These calculated values have been blurred a little, so none is exact

compound & system & theory & transition level above valence band (+1/-1) [eV] \\
\hline
alpha-Al2O3 & gallium substituting for aluminum next to germanium replacing an aluminum atom & approximate HSE06 & 6.11 \\